Machine-learning estimates for materials that may not exist (not simulated directly):

Task: estimate the ML-r²SCAN+rVV10 result for monoclinic Rb2ZnSiTe4 (space group C2/m, No. 12).
Answer: energy separation ΔE to the next valence band 0.054 eV

Q: What does ML-r²SCAN+rVV10 give for rhombohedral SnSeO (space group R-3, No. 148)?
A: The energy separation ΔE to the next valence band is 0.011 eV.

Q: What does ML-r²SCAN+rVV10 give for triclinic C15H15GeO4 (space group P-1, No. 2)?
A: The energy separation ΔE to the next valence band is 0.242 eV.

Task: estimate the ML-r²SCAN result for HgAl2Se4 (space group Fd-3m).
Answer: energy separation ΔE to the next valence band 0.000 eV

Q: What does ML-r²SCAN+rVV10 give for monoclinic silver dichloride (space group C2/m, No. 12)?
A: The energy separation ΔE to the next valence band is 0.183 eV.

Task: estimate the ML-r²SCAN result for triclinic ordered Cs4K0.25Na0.75ReO6 (space group P-1, No. 2).
Answer: energy separation ΔE to the next valence band 0.002 eV

Task: estimate the ML-r²SCAN result for hexagonal Ca5Ge2N6 (space group P-6, No. 174).
Answer: energy separation ΔE to the next valence band 0.002 eV

Task: estimate the ML-r²SCAN+rVV10 result for monoclinic K2NaInBr6 (space group P21/c, No. 14).
Answer: energy separation ΔE to the next valence band 0.000 eV

Q: What does ML-r²SCAN give for Rb2CrSe4 (space group Pnma)?
A: The energy separation ΔE to the next valence band is 0.004 eV.

Q: What does ML-r²SCAN+rVV10 give for monoclinic SeSnSbAs (space group Cc, No. 9)?
A: The energy separation ΔE to the next valence band is 0.636 eV.

Q: What does ML-r²SCAN+rVV10 give for LiCd2AlS4 (space group I-4)?
A: The energy separation ΔE to the next valence band is 0.017 eV.

Q: What does ML-r²SCAN give for Mn4P6ON12 (space group I-43m)?
A: The energy separation ΔE to the next valence band is 0.014 eV.

Task: estimate the ML-r²SCAN result for cubic Yb2Pt2O7 (space group Fd-3m, No. 227).
Answer: energy separation ΔE to the next valence band 0.000 eV

Q: What does ML-r²SCAN+rVV10 give for orthorhombic SrSiTeS2 (space group Pca21, No. 29)?
A: The energy separation ΔE to the next valence band is 0.010 eV.

Q: What does ML-r²SCAN give for orthorhombic Sn2Ge3SiO12 (space group Cmm2, No. 35)?
A: The energy separation ΔE to the next valence band is 0.381 eV.

Task: estimate the ML-r²SCAN+rVV10 result for trigonal LiTl2NpS4 (space group P321, No. 150).
Answer: energy separation ΔE to the next valence band 0.387 eV

Task: estimate the ML-r²SCAN+rVV10 result for rhombohedral SrMgSbI (space group R-3m, No. 166).
Answer: energy separation ΔE to the next valence band 0.000 eV

Q: What does ML-r²SCAN+rVV10 give for rhombohedral Sr2AsAt (space group R-3m, No. 166)?
A: The energy separation ΔE to the next valence band is 0.002 eV.

Q: What does ML-r²SCAN+rVV10 give for orthorhombic Ca3Al2P4 (space group Pnnm, No. 58)?
A: The energy separation ΔE to the next valence band is 0.036 eV.

Q: What does ML-r²SCAN give for trigonal PbRhIO6 (space group P312, No. 149)?
A: The energy separation ΔE to the next valence band is 0.190 eV.

Q: What does ML-r²SCAN give for rhombohedral LiSmO2 (space group R-3m, No. 166)?
A: The energy separation ΔE to the next valence band is 0.039 eV.

Task: estimate the ML-r²SCAN+rVV10 result for rhombohedral Cd3GeCl8 (space group R-3m, No. 166).
Answer: energy separation ΔE to the next valence band 1.256 eV

Q: What does ML-r²SCAN+rVV10 give for LiHIF (space group Cm)?
A: The energy separation ΔE to the next valence band is 0.193 eV.

Q: What does ML-r²SCAN give for orthorhombic ZnInOF (space group Pca21, No. 29)?
A: The energy separation ΔE to the next valence band is 0.708 eV.